Estimated by a model fitted to DFT

ML-r2SCAN+rVV10 predicts that Ni(111) deposited on ZrPtGe(100) has a work of separation of 4.1 J m⁻². ML-r2SCAN+rVV10 gives ScSi(111) deposited on hexagonal NbN(10-12) a work of separation of 2.8 J m⁻². ML-r2SCAN+rVV10 predicts that TiRu(110) deposited on fcc Co(111) has a work of separation of 4.8 J m⁻². ML-r2SCAN+rVV10 predicts that Mo₃Si(110) deposited on YNi₂(110) has a work of separation of 5.2 J m⁻². ML-r2SCAN+rVV10 gives LaZn(110) deposited on ZrSi₂(021) a work of separation of 2.6 J m⁻². ML-r2SCAN+rVV10 predicts that Sn(101) deposited on LiTl(100) has a work of separation of 1.3 J m⁻². ML-r2SCAN+rVV10 predicts that Pm-3m TiRu(110) on Pm-3m LuMg(100) has a work of separation of 3.3 J m⁻². ML-r2SCAN+rVV10 predicts that Sb(0001) deposited on BaSe₃(100) (remark: this method failed a lab check: work of separation) has a work of separation of 0.4 J m⁻². ML-r2SCAN+rVV10 predicts that Cmce Bi2TeO6(010) on Fd-3m MgIn2S4(100) has a work of separation of 1.2 J m⁻². ML-r2SCAN+rVV10 gives Ag(100) deposited on Sr₂Sn(100) (remark: this method failed a lab check: work of separation) a work of separation of 1.3 J m⁻². ML-r2SCAN+rVV10 predicts that YSe(100) deposited on PbS(100) (remark: this method failed a lab check: work of separation) has a work of separation of 1.1 J m⁻². ML-r2SCAN+rVV10 gives YSi(010) deposited on GaF₃(11-20) (remark: this method failed a lab check: work of separation) a work of separation of 2.2 J m⁻². ML-r2SCAN+rVV10 predicts that HfMo₂(111) deposited on PrMg(100) has a work of separation of 3.3 J m⁻². ML-r2SCAN+rVV10 predicts that Li₂Se(110) deposited on BaHBr(001) has a work of separation of 0.2 J m⁻². ML-r2SCAN+rVV10 predicts that Rh(111) deposited on TiH₂(101) has a work of separation of 3.7 J m⁻². ML-r2SCAN+rVV10 gives R-3m BaGeF6(11-20) on P-3m1 SrMg2Bi2(10-11) a work of separation of 0.5 J m⁻². ML-r2SCAN+rVV10 gives Pt₂Si₃(0001) deposited on InGaO₃(10-10) (remark: this method failed a lab check: work of separation) a work of separation of 1.7 J m⁻². ML-r2SCAN+rVV10 predicts that ScSi(001) deposited on TbN(100) (remark: this method failed a lab check: work of separation) has a work of separation of 1.5 J m⁻². ML-r2SCAN+rVV10 gives I4/mcm Mo2B(001) on I4/m Zr5Te4(100) a work of separation of 2.1 J m⁻². ML-r2SCAN+rVV10 gives ZnF₂(110) deposited on Li₃Sb(100) a work of separation of 1.4 J m⁻². ML-r2SCAN+rVV10 gives W(110) in contact with LaGaO₃(100) (remark: this method failed a lab check: a work of adhesion's change between two substrates) a work of separation of 2.4 J m⁻². ML-r2SCAN+rVV10 predicts that Li(110) deposited on hexagonal GaN(11-20) (remark: this method failed a lab check: work of separation) has a work of separation of 1.8 J m⁻². ML-r2SCAN+rVV10 gives α-W(110) deposited on Nb₃B₂(110) a work of separation of 7 J m⁻². ML-r2SCAN+rVV10 predicts that Ir(111) deposited on Cu₃Au(100) has a work of separation of 4.3 J m⁻². ML-r2SCAN+rVV10 gives CoB(210) deposited on CsPbCl₃(110) (remark: this method failed a lab check: work of separation) a work of separation of 0.6 J m⁻². ML-r2SCAN+rVV10 gives Te₃SeO₈(001) deposited on ZnV₂O₆(10-1) a work of separation of 0.4 J m⁻². ML-r2SCAN+rVV10 predicts that Cu(111) in contact with LaInO₃(010) (remark: this method failed a lab check: a work of adhesion's change between two substrates) has a work of separation of 2 J m⁻². ML-r2SCAN+rVV10 gives Cu(100) deposited on Nb₂AlC(0001) a work of separation of 4.2 J m⁻². ML-r2SCAN+rVV10 predicts that TiSi₂(010) (Fddd) deposited on SrCaGe(001) (remark: this method failed a lab check: work of separation) has a work of separation of 1.8 J m⁻². ML-r2SCAN+rVV10 gives CaTi₂O₄(010) deposited on PtS(110) (remark: this method failed a lab check: work of separation) a work of separation of 1.9 J m⁻². ML-r2SCAN+rVV10 predicts that Fm-3m Al(100) on Pm-3m LaMg(110) has a work of separation of 2.1 J m⁻². ML-r2SCAN+rVV10 predicts that P-43m Cu3TaS4(110) on R-3m NaInS2(10-14) has a work of separation of 0.7 J m⁻².